| crystal | symmetry | case | method | remark | result |
|---|---|---|---|---|---|
| Cu2Mg3S4 | I-43m | interstitial Mn | an ML model of the study of a defect (r²SCAN+rVV10, against HSE06's band edges) | further charges may be stable | defect's formation energy in mid-gap, under the growth that favours it 2.8 eV |
| tetragonal K₂MgH₄(001)/tetragonal CuGaSe₂(101) heterojunction | - | - | ML-r²SCAN+rVV10 with HSE06 band edges | - | valence offset (film less substrate) -0.3 eV |
| a-Hf₃₄.₃Sc₃.₁Zr₁.₆O₃₀.₅N₃₀.₅ | - | - | ML-r²SCAN with HSE06's shift | a learned potential made the glass; this method failed a lab check | estimated Tauc gap 3.2 eV |
| amorphous Sb74Sc15Ti11 oxynitride with 34% N | - | - | ML-r2SCAN | a learned potential made the glass | formation energy -1.5 eV/atom |